Rh2Si (No. 62) by ML-PBEsol + spin-orbit coupling → resistivity at 300 K 60 μΩ cm
MgPt3Sb6Sr6Zn5 (No. 139) by ML-r2SCAN meta-GGA → resistivity at 300 K 57 μΩ cm
As3Sn4 (No. 166) by ML-r2SCAN meta-GGA → resistivity at 300 K 22.6 μΩ cm
Ca2ORb5 (No. 166) by ML-r2SCAN meta-GGA → resistivity at 300 K 12.9 μΩ cm
As2CoZr (No. 129) by ML-DFT (PBEsol) → resistivity at 300 K 31.2 μΩ cm
Mn6O (No. 162) by ML-r2SCAN meta-GGA → resistivity at 300 K 66 μΩ cm
CFe3Mg (No. 221) by ML-r2SCAN meta-GGA → resistivity at 300 K 43.9 μΩ cm
Cu4InSn (No. 186) by ML-DFT (PBEsol) → resistivity at 300 K 10.6 μΩ cm
MgMn4Pd (No. 216) by ML-r2SCAN meta-GGA → resistivity at 300 K 79 μΩ cm
AgFeGe2SrY (No. 46) by ML-DFT (PBEsol) → resistivity at 300 K 119 μΩ cm
ScZr2Ca3 (Immm) by ML-r2SCAN meta-GGA → resistivity at 300 K 93 μΩ cm
GaS2Sc3 (No. 71) by ML-DFT (PBEsol) → resistivity at 300 K 24.5 μΩ cm
Al5Ga2 (No. 164) by ML-r2SCAN meta-GGA → resistivity at 300 K 4.7 μΩ cm
InPt12Sn3 (No. 123) by ML-r2SCAN meta-GGA → resistivity at 300 K 43.5 μΩ cm
AgSnY (No. 186) by ML-r2SCAN meta-GGA → resistivity at 300 K 30.8 μΩ cm
Au4PtSc3Te2 (No. 139) by ML-r2SCAN meta-GGA → resistivity at 300 K 35.3 μΩ cm
Bi4PtRh2 (No. 43) by ML-r2SCAN meta-GGA → resistivity at 300 K 68 μΩ cm
Ba2Co2Si7V3Zr3 (No. 129) by ML-PBEsol + spin-orbit coupling → resistivity at 300 K 75 μΩ cm
Ge2MgPa (No. 225) by ML-r2SCAN meta-GGA → resistivity at 300 K 34.6 μΩ cm
Rh4Pd5P5 (Cmcm) by ML-DFT (PBEsol) → resistivity at 300 K 54 μΩ cm
KRhS4U2 (No. 63) by ML-PBEsol + spin-orbit coupling → resistivity at 300 K 162 μΩ cm
C3Ir2N6Ti5Zr5 (No. 139) by ML-r2SCAN meta-GGA → resistivity at 300 K 32.7 μΩ cm
MoV12W3 (No. 123) by ML-r2SCAN meta-GGA → resistivity at 300 K 24.1 μΩ cm
LaPPt3 (No. 129) by ML-PBEsol + spin-orbit coupling → resistivity at 300 K 58 μΩ cm